Estimates from a network trained on simulations (not first-principles results)

monoclinic Bi2Si2O7 in C2/m, No. 12
functional: ML-PBE0
electronic permittivity: 3.71

orthorhombic YZrScN3 in Cmm2, No. 35
functional: ML-r2SCAN meta-GGA
shear modulus: 154 GPa

In(SeO3)(OH) in P-1, N on O's site
functional: ML-r2SCAN with HSE06 band edges
remark: further charges may be stable
transition level above valence band (+1/0): 1.32 eV

trigonal Ta2CAs2 in P-3m1, No. 164
functional: ML-r2SCAN meta-GGA
plasma frequency: 3.79 eV

monoclinic CaMnO3 in P21/m, No. 11, O monovacancy (V_O)
functional: ML-HSE06 hybrid DFT
remark: further charges may be stable
transition level above valence band (0/-1): 2.46 eV

Ca0.9Hf0.1O1.1/GaP interface
functional: ML-r2SCAN with hybrid band edges
remark: a learned potential made the glass; this method failed a lab check
electron barrier: 0.86 eV

orthorhombic HfS3 in Cmcm, No. 63, F-on-S substitution (F_S), at the chemical potential limit most favorable to the defect
functional: ML-r2SCAN+rVV10 with HSE06 band edges
remark: further charges may be stable
formation energy with Fermi level in mid gap: 1.36 eV

non-crystalline Si0.36Nb0.36Ti0.28Ox
functional: ML-r2SCAN with HSE06's shift
remark: a learned potential made the glass; this method failed a lab check
predicted Tauc gap: 4.38 eV

BaTiO3(110) [P4mm] contacted by NbN(100) [Fm-3m]
functional: ML-r2SCAN+rVV10 with HSE06 band edges
remark: this method failed a lab check
electron barrier: 0.02 eV

CuZrF6·5H2O in C2, (100) surface
functional: ML-r2SCAN+U+rVV10
ionization potential: 7.19 eV

orthorhombic SrMg2Rh in Pnma, No. 62
functional: ML-r2SCAN meta-GGA
resistivity at 300 K: 24.5 μΩ cm

triclinic CrIr7N16 in P1, No. 1, neutral N monovacancy (V_N), N-rich conditions
functional: ML-r2SCAN meta-GGA
formation energy: 0.39 eV

Mg4Ta2O9(0001) [P-3c1] on a CuGaSe2(103) [I-42d] substrate
functional: ML-r2SCAN+rVV10
remark: this method failed a lab check
work of separation: 0.71 J/m²

KNa2Eu3Cl12 in Fd-3m
functional: ML-HSE06 hybrid DFT
predicted band gap: 1.77 eV

triclinic C16H15NO3S2 in P-1, No. 2
functional: ML-r2SCAN+rVV10
predicted band gap: 2.61 eV

monolayer arsenene in contact with Cr(110)
functional: ML-r2SCAN+rVV10
unrelaxed work of separation: 2.08 J/m²